ML-r2SCAN with HSE06 band edges predicts that the Sb<sub>Sn</sub> defect in MgSnN<sub>2</sub> (magnesium tin nitride) [I-42d] (remark: further charges may be stable) has a charge-state transition level (0/1-) referenced to the VBM of 2.6 eV.
ML-r2SCAN+rVV10 with HSE06 band edges predicts that the Li<sub>Ca</sub> defect in Ca<sub>2</sub>ZnSb<sub>2</sub> [Ibam] (remark: further charges may be stable) has a charge-state transition level (0/1-) referenced to the VBM of 0.0 eV.
ML-r2SCAN with HSE06 band edges gives interstitial O in CaSrO2 [P3121] (remark: further charges may be stable) a charge-state transition level (0/1-) referenced to the VBM of 2.2 eV.
ML-r2SCAN+rVV10 with HSE06 band edges predicts that interstitial Br in ThNBr [P4/nmm] (remark: further charges may be stable) has a charge-state transition level (0/1-) referenced to the VBM of 1.3 eV.